| formula | space group | system | method | ionization energy [eV] |
|---|---|---|---|---|
| orthorhombic Bi4O4Se3 (010) surface | Amm2 | from the bulk band edges | ML-r2SCAN+rVV10 | 4.57 |
| tetragonal LiAlSiO4 (101) surface | I-4 | from the bulk band edges | ML-hybrid DFT (HSE06) | 9.14 |